Estimates, from a fitted model

Columns: ML-estimated a-axis lattice constant [angstroms]; ML-estimated bulk modulus [GPa]; ML-estimated Debye temperature [K]; ML-estimated atomic volume [Å³]
NaIrPb3O6 (R-3c): 9.47, 79, 231, 14.95
CsIn3Te5 (cesium indium telluride) (R32, #155): 10.03, 14.9, 128, 38.9
Se2SnI12 (R-3, #148): 11.46, 10.2, 102, 42.1
KCdP (P4/nmm): 4.466, 35.3, 263, 25.8
Tb4Ir7Sb6 (terbium iridium antimonide) (Im-3m, #229): 8.59, 145, 243, 19.79
Na3Ca3GaSb4 (sodium calcium gallium antimonide) (P63mc, #186): 9.63, 32.9, 231, 29.3
Sr0.7SbPb0.3IO2 (I4/mmm, #139): 4.943, 37.0, 193, 22.6
K3Mg2F7 (potassium magnesium fluoride) (I4/mmm, #139): 4.033, 58, 480, 14.03
GdBi4Br4 (gadolinium bismuth bromide) (P63, #173): 10.15, 25.5, 122, 34.7
MgCo2P2 (magnesium cobalt phosphide) (I4/mmm, #139): 3.689, 124, 462, 12.72
SrMg0.62Ga1.38 intermetallic (P4/nmm, #129): 5.152, 38.4, 273, 26.9
Ce6Eu23N (cerium europium nitride) (Fm-3m, #225): 8.73, 14.5, 121, 43.4
LiPd2 intermetallic (Fd-3m, #227): 6.89, 120, 289, 15.28
Cs2PdVF6 (cesium palladium vanadium fluoride) (Fm-3m, #225): 8.69, 49.2, 231, 17.02
Ba3CrSb3H (P63/m, #176): 9.53, 30.8, 175, 31.8
TmSc2 intermetallic (Fd-3m, #227): 5.079, 53, 257, 26.5
Zr1.48Nb0.52AlNi intermetallic (P63/mmc, #194): 6.58, 134, 354, 17.29
Sb0.71Mo0.29S2 (R3m): 5.657, 28.2, 221, 22.9
Fe17Te15 (iron telluride) (P-43m, #215): 4.648, 35.2, 196, 21.1
Y2HgSe4 (yttrium mercury selenide) (Fd-3m, #227): 11.39, 62, 186, 27.7
PrPdGe (praseodymium palladium germanide) (P63/mmc, #194): 4.334, 104, 241, 21.4
Cs2RbCrF6 (cesium rubidium chromium fluoride) (Fm-3m, #225): 9.00, 35.7, 243, 19.30
Dy3Al3CoGe2 (P-62m): 7.09, 92, 373, 19.16
Mg4As3HO12 (I-42d): 8.79, 87, 521, 11.49